* amorphous indium zinc scandium hafnium oxide (In₀.₆₆Zn₀.₂Sc₀.₀₈Hf₀.₀₆O₁.₄₃): ML-r2SCAN+rVV10 (remark: a learned potential made the glass) formation energy -2.04 eV/atom
* amorphous zirconium tantalum niobium oxide (Zr₀.₃₈Ta₀.₃₂Nb₀.₃O₂.₃₁): ML-r2SCAN+rVV10 (remark: a learned potential made the glass) formation energy -3.19 eV/atom
* amorphous Ta-Pb-O (cation ratio Ta:Pb = 85:15): ML-r2SCAN+rVV10 (remark: a learned potential made the glass) formation energy -2.87 eV/atom
* amorphous B-Al-Mo (18 at.% Al and 17 at.% Mo, balance B): ML-r2SCAN meta-GGA (remark: a learned potential made the glass) formation energy -0.06 eV/atom
* amorphous hafnium tantalum aluminum oxide (Hf₀.₄₇Ta₀.₃₇Al₀.₁₆O₂.₁₀₅): ML-r2SCAN+rVV10 (remark: a learned potential made the glass) formation energy -3.38 eV/atom
* amorphous Fe-Co-B (34 at.% Co and 17 at.% B, balance Fe): ML-r2SCAN meta-GGA (remark: a learned potential made the glass) formation energy 0.03 eV/atom
* amorphous Te-Se-Si (23 at.% Se and 9 at.% Si, balance Te): ML-r2SCAN+rVV10 (remark: a learned potential made the glass) formation energy 0.02 eV/atom
* amorphous Zn76Ge13Co11 oxide: ML-r2SCAN+rVV10 (remark: a learned potential made the glass) formation energy -1.63 eV/atom